Surrogate-model predictions for possibly hypothetical materials (not simulated directly):

| formula | space group | case | theory | remark | result |
|---|---|---|---|---|---|
| TlRb2KI4 | P2/m | - | ML-HSE | - | estimated band gap Eg 4.25 eV |
| Al4Zn2Ba3(11-21) surface | P-6m2 | - | ML-RPBE | - | *CO adsorption energy ΔE from RPBE -0.89 eV |
| sulphur | P63/mmc | neutral vacancy, S-rich | ML-r²SCAN | - | energy of formation 0.67 eV |
| NiFe2MgLi3O7 | P-62c | - | ML-r2SCAN+U+rVV10 | - | E_f -1.94 eV per atom |
| Al6Ca4O12Se | I-43m | - | ML-r²SCAN | - | estimated band gap Eg 3.95 eV |
| PtSeS | R-3m | neutral sulfur vacancy, S-rich | ML-r2SCAN+rVV10 | - | energy of formation 2.25 eV |
| amorphous Co0.59P0.29W0.12 | - | - | ML-r²SCAN | a learned potential made the glass; the modulus is about 15% above a fully relaxed glass's | modulus of elasticity 184 GPa |
| RhSb2 | P-1 | - | ML-r²SCAN | - | bulk resistivity at room temperature 51 μΩ-cm |
| La12Os2Br5Cl15 | C2/c | - | ML-r2SCAN+rVV10 | - | hole effective mass mp* 3.9 m₀ |
| hexagonal WB2 (10-12) deposited on cubic Cu3Au (110) | - | - | ML-r2SCAN+rVV10 | this method failed a lab check | work of interfacial separation 3.34 J/m2 |
| La2SiO5 (−101)/Pt3Sn (111) interface | - | - | ML-r2SCAN+rVV10 | this method failed a lab check | work of separation (WoS) 1.03 J/m2 |
| PtBaSb | P-6m2 | - | ML-r²SCAN | - | bulk resistivity at room temperature 43.8 μΩ-cm |
| amorphous Fe0.51Ta0.49 | - | - | ML-r²SCAN | a learned potential made the glass | formation energy per atom (E_form) 0.16 eV per atom |
| K2SeS4 | P41212 | temperature: 300 | ML-r²SCAN | - | κL (avg., isotopically pure, 300 K, r2SCAN-BTE) 0.52 W/m·K |
| a-SiO2/(Be,Gd)Ox/a-HfO2 (interlayer with Be:Gd = 50:50 and 3.6×10¹⁴ cations cm⁻²) | - | - | ML-r²SCAN | a learned potential made the glass; this method failed a lab check; the HfO2 is largely crystalline | ΔVth -0.230 V |
| Pt6OsCuCdZr2(116) surface | I4/mmm | - | ML-r²SCAN | - | work function φ 4.68 eV |